These calculated values have been blurred a little, so none is exact

{"formula": "α-quartz GeO2", "sg": "P3121", "case": "F_O-V_O pair", "xc": "approximate HSE06", "binding energy of the -1 complex [eV]": 0.68}